crystal & method & remark & electron barrier [eV] \\
\hline
film of cubic BaNbO$_{3}$(110) on chalcopyrite-type CuPN$_{2}$(101) & ML-r²SCAN+rVV10 with HSE06 band edges & this method failed a lab check & 1.7 \\
film of B2 VTc(110) on orthorhombic Bi$_{2}$SiO$_{5}$(100) & ML-r²SCAN+rVV10 with HSE06 band edges & this method failed a lab check & 1.2 \\
film of tetragonal FeNi(001) on tetragonal Sr$_{2}$ZnN$_{2}$(001) & ML-r²SCAN+rVV10 with HSE06 band edges & this method failed a lab check & 0.8 \\
film of rock-salt PaAs(100) on rhombohedral Ge$_{4}$As$_{2}$Te$_{7}$(0001) & ML-r²SCAN+rVV10 with HSE06 band edges & this method failed a lab check & -0.1 \\
film of bcc Cs(110) on zinc-blende ZnTe(100) & ML-r²SCAN+rVV10 with HSE06 band edges & this method failed a lab check & 0.6 \\
P6/mmm TaB2(10-11) on P212121 BaGeO3(001) & ML-r²SCAN+rVV10 with HSE06 band edges & this method failed a lab check & 0.7 \\
Fd-3m YNi2(110) on R-3m LaCuO2(01-12) & ML-r²SCAN+rVV10 with HSE06 band edges & this method failed a lab check & 1.1 \\
film of cubic YSe(100) on tetragonal BaSrTi$_{2}$O$_{6}$(100) [perovskite (110)] & ML-r²SCAN+rVV10 with HSE06 band edges & this method failed a lab check & 0.1 \\
R-3m SrSn2As2(0001) on Pm-3m Ca3PN(110) & ML-r²SCAN+rVV10 with HSE06 band edges & this method failed a lab check & 1.6 \\
Cs2PtCl6(111) covered by NdHg(110), fit 2 & ML-r²SCAN+rVV10 with HSE06 band edges & this method failed a lab check; 4f levels left out & 0.6 \\
film of MAX-phase V$_{2}$GaC(0001) on cubic CaF$_{2}$(111) & ML-r²SCAN+rVV10 with HSE06 band edges & this method failed a lab check & 2.6 \\
film of pyrite-type PdSb$_{2}$(110) on monoclinic ZnAs$_{2}$(100) & ML-r²SCAN+rVV10 with HSE06 band edges & this method failed a lab check & 0.6 \\
Fd-3m MgCu2(110) on I4/mmm Ba2HfS4(001) & ML-r²SCAN+rVV10 with HSE06 band edges & this method failed a lab check & -0.6 \\
film of γ′-Cu$_{3}$Al(100) on tetragonal AlInAs$_{2}$(100) [zincblende (110)] & ML-r²SCAN+rVV10 with HSE06 band edges & this method failed a lab check & 0.4 \\
film of B2 HoRh(110) on tetragonal Si$_{3}$Ge(112) [diamond structure (110)] & ML-r²SCAN+rVV10 with HSE06 band edges & this method failed a lab check; 4f levels left out & 0.4 \\
film of cubic Fe(110) on rhombohedral TiNb$_{3}$O$_{6}$(10$\bar{1}$1) & ML-r²SCAN+rVV10 with HSE06 band edges & this method failed a lab check & 0.5 \\
Fm-3m ErAs(100) on Pnma BiF3(010) & ML-r²SCAN+rVV10 with HSE06 band edges & this method failed a lab check; 4f levels left out & 1.0 \\
film of orthorhombic PtSi(100) on rhombohedral Bi$_{2}$Te$_{3}$(0001) & ML-r²SCAN+rVV10 with HSE06 band edges & this method failed a lab check & -0.7 \\
film of rhombohedral Bi(0001) on AlBN$_{2}$(100) [Pmc2$_{1}$] [wurtzite (11-20)] & ML-r²SCAN+rVV10 with HSE06 band edges & this method failed a lab check & 3.2 \\
film of hexagonal WN(10$\bar{1}$2) on orthorhombic CoAsS(010) & ML-r²SCAN+rVV10 with HSE06 band edges & this method failed a lab check & 0.7 \\
film of α-Pt$_{2}$Si(100) on h-YInO$_{3}$(11$\bar{2}$0) & ML-r²SCAN+rVV10 with HSE06 band edges & this method failed a lab check & 0.6 \\
film of hexagonal Zn(0001) on rhombohedral BiAlO$_{3}$(11$\bar{2}$0) & ML-r²SCAN+rVV10 with HSE06 band edges & this method failed a lab check & 0.5 \\
film of orthorhombic TiSi(001) on orthorhombic FeSe$_{2}$(010) & ML-r²SCAN+rVV10 with HSE06 band edges & this method failed a lab check & 1.2 \\
film of orthorhombic Ti$_{3}$B$_{4}$(001) on cubic AgCl(110) & ML-r²SCAN+rVV10 with HSE06 band edges & this method failed a lab check & 0.2 \\